- Nb₃SeICl₆ (P3m1): ML-r2SCAN+rVV10 shifted to the HSE06 gap direct-transition absorption onset at α = 10 × 10⁴ cm⁻¹ 1.77 eV